Approximate values from a learned model for possibly hypothetical materials (not calculations).

an ML model of the study of a defect (r2SCAN+rVV10, against HSE06's band edges) predicts that a H interstitial defect (H(i)) in calcium bismuth oxide (Ca4Bi2O) (I4/mmm) (remark: further charges may be stable) has a defect's formation energy in mid-gap, under the growth that favours it of 1.19 eV.

ML-r2SCAN with HSE06 band edges predicts that interstitial Cd in Na14Cd2O9 (P-3) (in the growth that favours it most) (remark: further charges may be stable) has a formation energy with Fermi level in mid gap of 0.38 eV.

ML-r2SCAN+rVV10 with HSE06 band edges gives a S vacancy (VS) in cesium iridium sulfide (CsIr5S8) (Cmmm) (under the most favorable growth conditions for the defect) (remark: further charges may be stable) a formation energy with Fermi level in mid gap of 1.86 eV.

an ML model of the study of a defect (r2SCAN+rVV10, against HSE06's band edges) predicts that a C interstitial defect (C(i)) in ordered Mg0.2Hg0.8S (I-4m2) (remark: further charges may be stable) has a defect's formation energy in mid-gap, under the growth that favours it of 2.27 eV.

an ML model of the study of a defect (r2SCAN, against HSE06's band edges) predicts that substitutional Mg on the In site (MgIn) in In2BP3 (I-4m2) (remark: further charges may be stable) has a defect's formation energy in mid-gap, under the growth that favours it of 0.33 eV.

ML-r2SCAN with HSE06 band edges gives a K interstitial (K(i)) in KLi6SbO6 (R-3m) (under the most favorable growth conditions for the defect) (remark: further charges may be stable) a formation energy with Fermi level in mid gap of 3.67 eV.

ML-r2SCAN with HSE06 band edges gives a S-on-Si antisite (SSi) in olivine-type Ca2SiS4 (under the most favorable growth conditions for the defect) (remark: further charges may be stable) a formation energy with Fermi level in mid gap of 2.26 eV.

an ML model of the study of a defect (r2SCAN, against HSE06's band edges) gives Ga on Ge's site in Ag6GeO4(MoO4) (I41/amd) (remark: further charges may be stable) a defect's formation energy in mid-gap, under the growth that favours it of 0.99 eV.

ML-r2SCAN with HSE06 band edges gives interstitial H in Ba3Zr2O7 (I4/mmm) (in the growth that favours it most) (remark: further charges may be stable) a formation energy with Fermi level in mid gap of 0.64 eV.

ML-r2SCAN+rVV10 with HSE06 band edges predicts that substitutional Mg on the Ce site (MgCe) in cerium zirconium sulfide (Ce2ZrS5) (Pnma) (under the most favorable growth conditions for the defect) (remark: further charges may be stable) has a formation energy with Fermi level in mid gap of 1.36 eV.

ML-r2SCAN with HSE06 band edges gives an As-on-P antisite (AsP) in ordered AlAs0.75P0.25 (P-43m) (under the most favorable growth conditions for the defect) (remark: further charges may be stable) a formation energy with Fermi level in mid gap of -0.06 eV.

ML-r2SCAN+rVV10 with HSE06 band edges gives substitutional Bi on the S site (BiS) in RbCrP2Se5S2 (C2) (under the most favorable growth conditions for the defect) (remark: further charges may be stable) a formation energy with Fermi level in mid gap of 1.95 eV.